Properties predicted by machine learning for possibly hypothetical materials

Calculations on YTe on an α-Ga2O3(11-20) substrate with ML-r2SCAN yield an interface energy of -4.09 J/m².

Calculations on Co2P on AlGaN2(000-1) with ML-r2SCAN yield an interface energy of 2.20 J/m².